Surrogate-model predictions

{"compound": "interface between Zn (0001) and TiO2-terminated SrTiO3 (001) (cubic perovskite structure)", "method": "surrogate r2SCAN+rVV10", "remark": "this method failed a lab check: a work of adhesion's change between two substrates", "work of separation [J/m²]": 0.69}
{"compound": "ScPd3 (111)/Ti3AlC (100) stack", "method": "surrogate r2SCAN+rVV10", "work of separation [J/m²]": 3.29}